Values estimated by a neural network for materials that may not exist

With ML-RPBE, we obtain for the (001) surface of TaPt7Ge2 (space group I4/mmm, No. 139) an adsorption energy of S by RPBE of -0.77 eV.

Calculations on the (101) surface of TiNiSb2 (space group P4/nmm) with ML-r²SCAN yield an adsorption energy of O by r2SCAN of -1.20 eV.

With ML-BEEF-vdW, on RPBE's structures, we obtain for the (112) surface of SrAg2Ga2 (space group I4/mmm, No. 139) an adsorption energy of OOH by BEEF-vdW of 2.44 eV.

Calculations on the (110) surface of ZnSiP2 (space group I-42d) with an ML model of the study of adsorption in HSE06+D4 (starting from r2SCAN's structures) yield an adsorption energy of CO by HSE06+D4 of -0.48 eV.

With ML-RPBE, we obtain for the (110) surface of Ag3(SO4)4·14H2O (space group P-1) an adsorption energy of H by RPBE of -0.82 eV.

Calculations on the (0001) surface of Ca3Bi24ThGe24S4 (space group R3m, No. 160) with ML-r²SCAN yield an adsorption energy of CO by r2SCAN of -0.45 eV.

With an ML model of the study of adsorption in HSE06 (starting from r2SCAN's structures), we obtain for the (111) surface of ScNiAs (space group F-43m, No. 216) an adsorption energy of S by HSE06 of -2.66 eV.

With ML-RPBE, we obtain for the (0001) surface of Lu2Mg3Al (space group R-3m, No. 166) an adsorption energy of N by RPBE of -1.87 eV.

Calculations on the (001) surface of Li4Gd2O5 (space group P2_1, No. 4) with ML-RPBE yield an adsorption energy of N by RPBE of 1.92 eV.

Calculations on the (111) surface of UAg3 (space group Pm-3m, No. 221) with ML-RPBE yield an adsorption energy of OH by RPBE of -1.37 eV.

With ML-RPBE, we obtain for the (212) surface of Mg4CuP3 (space group P4/mmm, No. 123) an adsorption energy of H by RPBE of 0.48 eV.

With an ML model of the study of adsorption in HSE06 (starting from r2SCAN's structures), we obtain for the (11-20) surface of LiLa2Ir3 (space group P-3m1, No. 164) an adsorption energy of H by HSE06 of -1.15 eV.

With ML-RPBE, we obtain for the (212) surface of WCrNi14 (space group P4/mmm, No. 123) an adsorption energy of H by RPBE of -0.60 eV.

With ML-r²SCAN, we obtain for the (001) surface of TiSe5P (space group P4/mmm, No. 123) an adsorption energy of Cl by r2SCAN of 0.17 eV.

With ML-RPBE, we obtain for the (20-1) surface of Ba2Ca3Ag5Pd10 (space group C2/m, No. 12) an adsorption energy of O by RPBE of 0.38 eV.

With ML-RPBE, we obtain for the (100) surface of In4AsP3 (space group P-43m) an adsorption energy of N by RPBE of 0.99 eV.

Calculations on the (10-2) surface of Sr3ZnSi2 (space group P2_1/c, No. 14) with an ML model of the study of adsorption in HSE06+D4 (starting from r2SCAN's structures) yield an adsorption energy of S by HSE06+D4 of -2.53 eV.

With an ML model of the study of adsorption in HSE06 (starting from r2SCAN's structures), we obtain for the (112) surface of VW3B4 (space group Pmm2, No. 25) an adsorption energy of O by HSE06 of -0.97 eV.

With an ML model of the study of adsorption in HSE06 (starting from r2SCAN's structures), we obtain for the (001) surface of YPd6Te6 (space group Immm, No. 71) an adsorption energy of H by HSE06 of 0.15 eV.

Calculations on the (10-10) surface of Nb2Mn3Al (space group P63/mmc) with ML-RPBE yield an adsorption energy of N by RPBE of -1.97 eV.

Calculations on the (112) surface of Y2RuCd (space group P4/mmm, No. 123) with ML-r²SCAN yield an adsorption energy of COOH by r2SCAN of -2.81 eV.

With ML-r²SCAN, we obtain for the (10-11) surface of lithium metaniobate (LiNbO3) (space group R3c, No. 161) an adsorption energy of H by r2SCAN of 0.47 eV.

Calculations on the (001) surface of MgPd5Se (space group P4/mmm, No. 123) with ML-RPBE yield an adsorption energy of C by RPBE of 1.88 eV.

With ML-RPBE, we obtain for the (001) surface of Rh4Pt2Be5 (space group I4mm, No. 107) an adsorption energy of O by RPBE of 0.43 eV.

Calculations on the (11-20) surface of Hf5Cd4Cu6O20 (space group R-3m, No. 166) with an ML model of the study of adsorption in HSE06 (starting from r2SCAN's structures) yield an adsorption energy of N by HSE06 of 1.89 eV.

With ML-RPBE, we obtain for the (110) surface of Sr2Mg21ScCu14 (space group P4/mmm, No. 123) an adsorption energy of CO by RPBE of -1.13 eV.

Calculations on the (11-1) surface of Ti2Zr2H3 (space group C2/m, No. 12) with ML-RPBE yield an adsorption energy of N by RPBE of -2.86 eV.

With ML-RPBE, we obtain for the (112) surface of CaAgZnSi2 (space group I-4m2, No. 119) an adsorption energy of H by RPBE of -0.24 eV.

Calculations on the (100) surface of Ti13GeTe4S2 (space group P1, No. 1) with an ML model of the study of adsorption in HSE06+D4 (starting from r2SCAN+rVV10's structures) yield an adsorption energy of CO by HSE06+D4 of -3.27 eV.

Calculations on the (001) surface of Ga13Au3 (space group Amm2, No. 38) with ML-r²SCAN yield an adsorption energy of O by r2SCAN of 0.12 eV.

Calculations on the (11-20) surface of Hf4CuSnC2 (space group P-6m2, No. 187) with ML-RPBE yield an adsorption energy of H by RPBE of -0.86 eV.

Calculations on the (001) surface of Ba3IrSn3 (space group Imm2, No. 44) with an ML model of the study of adsorption in HSE06+D4 (starting from r2SCAN+rVV10's structures) yield an adsorption energy of COOH by HSE06+D4 of -1.66 eV.